Approximate values from a learned model for materials that may not exist

an ML model of a dielectric-dependent hybrid + SOC predicts that CaHfO3/SrSnO3 on Sr0.5Ca0.5ZrO3(001) (remark: this method failed a lab check) has a conduction band discontinuity ΔE$_{c}$ (positive if higher in SrSnO$_{3}$) of -2.69 eV.
an ML model of a dielectric-dependent hybrid + SOC predicts that the β-Al$_{0.75}$In$_{0.5}$Ga$_{0.75}$O$_{3}$–β-Ga$_{2}$O$_{3}$ heterointerface, pseudomorphic on β-Al$_{0.5}$In$_{0.25}$Ga$_{1.25}$O$_{3}$(010) (remark: this method failed a lab check) has a conduction band discontinuity ΔE$_{c}$ (positive if higher in β-Ga$_{2}$O$_{3}$) of 0.01 eV.
an ML model of a dielectric-dependent hybrid + SOC predicts that the K$_{0.5}$Na$_{0.5}$Nb$_{0.75}$Sb$_{0.25}$O$_{3}$–Ba$_{0.5}$Pb$_{0.5}$Hf$_{0.25}$Ti$_{0.75}$O$_{3}$ heterointerface, pseudomorphic on SrTiO$_{3}$(001) (remark: this method failed a lab check) has a conduction band discontinuity ΔE$_{c}$ (positive if higher in Ba$_{0.5}$Pb$_{0.5}$Hf$_{0.25}$Ti$_{0.75}$O$_{3}$) of 0.29 eV.
an ML model of a dielectric-dependent hybrid + SOC gives the LaScO$_{3}$–La$_{x}$Bi$_{1-x}$ScO$_{3}$ (x = 0.5) heterointerface, pseudomorphic on BiYO$_{3}$(001) (remark: this method failed a lab check) a conduction band discontinuity ΔE$_{c}$ (positive if higher in La$_{0.5}$Bi$_{0.5}$ScO$_{3}$) of -1.60 eV.
an ML model of a dielectric-dependent hybrid + SOC gives BiScO3/SrSnO3 on BaTiO3(001) (remark: this method failed a lab check) a conduction band discontinuity ΔE$_{c}$ (positive if higher in SrSnO$_{3}$) of -0.56 eV.
an ML model of a dielectric-dependent hybrid + SOC gives SrZrO3/NaNbO3 on SrZr0.5Hf0.5O3(001) (remark: this method failed a lab check) a conduction band discontinuity ΔE$_{c}$ (positive if higher in NaNbO$_{3}$) of -2.24 eV.
an ML model of a dielectric-dependent hybrid + SOC predicts that the β-Al$_{0.25}$In$_{0.5}$Ga$_{1.25}$O$_{3}$–β-(In$_{x}$Ga$_{1-x}$)$_{2}$O$_{3}$ (x = 0.125) heterointerface, pseudomorphic on β-Al$_{0.5}$In$_{0.5}$GaO$_{3}$($\bar{2}$01) (remark: this method failed a lab check) has a conduction band discontinuity ΔE$_{c}$ (positive if higher in β-In$_{0.25}$Ga$_{1.75}$O$_{3}$) of -0.10 eV.
an ML model of a dielectric-dependent hybrid + SOC predicts that the β-(Al$_{x}$Ga$_{1-x}$)$_{2}$O$_{3}$ (x = 0.25)–β-Al$_{0.5}$In$_{0.25}$Ga$_{1.25}$O$_{3}$ heterointerface, pseudomorphic on β-Al$_{0.25}$In$_{0.25}$Ga$_{1.5}$O$_{3}$(010) (remark: this method failed a lab check) has a conduction band discontinuity ΔE$_{c}$ (positive if higher in β-Al$_{0.5}$In$_{0.25}$Ga$_{1.25}$O$_{3}$) of -0.22 eV.
an ML model of a dielectric-dependent hybrid + SOC gives the PbHf$_{x}$Ti$_{1-x}$O$_{3}$ (x = 0.75)–YScO$_{3}$ heterointerface, pseudomorphic on SrSnO$_{3}$(001) (remark: this method failed a lab check) a conduction band discontinuity ΔE$_{c}$ (positive if higher in YScO$_{3}$) of 2.45 eV.
an ML model of a dielectric-dependent hybrid + SOC gives the PbTiO$_{3}$–KTa$_{x}$Sb$_{1-x}$O$_{3}$ (x = 0.25) heterointerface, pseudomorphic on NdScO$_{3}$(001) (remark: this method failed a lab check) a conduction band discontinuity ΔE$_{c}$ (positive if higher in KTa$_{0.25}$Sb$_{0.75}$O$_{3}$) of -1.03 eV.
an ML model of a dielectric-dependent hybrid + SOC predicts that β-Al0.25In0.25Ga1.5O3/β-Al0.75Ga1.25O3 on β-Al0.5Ga1.5O3(001) (remark: this method failed a lab check) has a conduction band discontinuity ΔE$_{c}$ (positive if higher in β-Al$_{0.75}$Ga$_{1.25}$O$_{3}$) of 0.68 eV.
an ML model of a dielectric-dependent hybrid + SOC gives β-Al0.75Ga1.25O3/β-In0.25Ga1.75O3 on β-Al0.25In0.25Ga1.5O3(010) (remark: this method failed a lab check) a conduction band discontinuity ΔE$_{c}$ (positive if higher in β-In$_{0.25}$Ga$_{1.75}$O$_{3}$) of -0.94 eV.
an ML model of a dielectric-dependent hybrid + SOC gives the Ba$_{x}$Sr$_{1-x}$HfO$_{3}$ (x = 0.5)–Ba$_{x}$Ca$_{1-x}$TiO$_{3}$ (x = 0.5) heterointerface, pseudomorphic on SrZr$_{0.75}$Ti$_{0.25}$O$_{3}$(001) (remark: this method failed a lab check) a conduction band discontinuity ΔE$_{c}$ (positive if higher in Ba$_{0.5}$Ca$_{0.5}$TiO$_{3}$) of -1.99 eV.
an ML model of a dielectric-dependent hybrid + SOC gives β-AlGaO3/β-Al1.5In0.25Ga0.25O3 on β-In0.25Ga1.75O3(010) (remark: this method failed a lab check) a conduction band discontinuity ΔE$_{c}$ (positive if higher in β-Al$_{1.5}$In$_{0.25}$Ga$_{0.25}$O$_{3}$) of -0.07 eV.
an ML model of a dielectric-dependent hybrid + SOC gives β-Al1.25Ga0.75O3/β-Al0.75In0.5Ga0.75O3 on β-Al0.75In0.5Ga0.75O3(010) (remark: this method failed a lab check) a conduction band discontinuity ΔE$_{c}$ (positive if higher in β-Al$_{0.75}$In$_{0.5}$Ga$_{0.75}$O$_{3}$) of -1.18 eV.
an ML model of a dielectric-dependent hybrid + SOC gives the NaSbO$_{3}$–CaTiO$_{3}$ heterointerface, pseudomorphic on SrTiO$_{3}$(001) (remark: this method failed a lab check) a conduction band discontinuity ΔE$_{c}$ (positive if higher in CaTiO$_{3}$) of 1.42 eV.